A fitted model's guesses

According to ML-DFT-r2SCAN, amorphous B79Ti21 (remark: a learned potential made the glass; the modulus is about 15% above a fully relaxed glass's) has a Young's modulus of 266 GPa.

At the ML-r2SCAN+rVV10 level, a-P$_{0.15}$Te$_{0.85}$ (remark: a learned potential made the glass) shows a Young's modulus of 20 GPa.

At the ML-r2SCAN+rVV10 level, amorphous B57Bi43 at 2.469 g/cm³ (remark: a learned potential made the glass) shows a Young's modulus of 86 GPa.

At the ML-r2SCAN+rVV10 level, amorphous Al90Ba10 oxide (remark: a learned potential made the glass) shows a Young's modulus of 126 GPa.

According to ML-r2SCAN+rVV10, a-Al$_{0.44}$Ba$_{0.24}$B$_{0.18}$Si$_{0.14}$O$_{1.45}$ (remark: a learned potential made the glass) has a Young's modulus of 61 GPa.

At the ML-DFT-r2SCAN level, amorphous Co69B11Ni7Hf13 (remark: a learned potential made the glass; the modulus is about 15% above a fully relaxed glass's) shows a Young's modulus of 154 GPa.

According to ML-DFT-r2SCAN, a-Nb$_{0.22}$Fe$_{0.19}$Ta$_{0.12}$P$_{0.47}$ (remark: a learned potential made the glass; the modulus is about 15% above a fully relaxed glass's) has a Young's modulus of 159 GPa.

According to ML-r2SCAN+rVV10, amorphous Mo42Hf39Si19 oxide (remark: a learned potential made the glass) has a Young's modulus of 68 GPa.

According to ML-r2SCAN+rVV10, a-Si$_{0.66}$Li$_{0.18}$P$_{0.16}$O$_{1.81}$ (remark: a learned potential made the glass) has a Young's modulus of 60 GPa.

According to ML-r2SCAN+rVV10, amorphous Sn58In21Zn21 oxide (remark: a learned potential made the glass) has a Young's modulus of 119 GPa.

At the ML-r2SCAN+rVV10 level, amorphous Sr79Hf13P8 oxide (remark: a learned potential made the glass) shows a Young's modulus of 60 GPa.

At the ML-r2SCAN+rVV10 level, a-Ti$_{0.49}$Hf$_{0.32}$Al$_{0.19}$O$_{1.905}$ (remark: a learned potential made the glass) shows a Young's modulus of 138 GPa.

According to ML-r2SCAN+rVV10, a-Hf$_{0.39}$Al$_{0.36}$Ti$_{0.13}$Si$_{0.12}$O$_{1.82}$ (remark: a learned potential made the glass) has a Young's modulus of 135 GPa.

At the ML-r2SCAN+rVV10 level, a-Ga$_{0.67}$Al$_{0.33}$O$_{1.5}$ (remark: a learned potential made the glass) shows a Young's modulus of 128 GPa.

According to ML-r2SCAN+rVV10, a-La$_{0.7}$Si$_{0.3}$O$_{1.65}$ (remark: a learned potential made the glass) has a Young's modulus of 78 GPa.

According to ML-r2SCAN+rVV10, a-Ge$_{0.47}$Nb$_{0.26}$Zr$_{0.16}$Si$_{0.11}$O$_{2.13}$ (remark: a learned potential made the glass) has a Young's modulus of 61 GPa.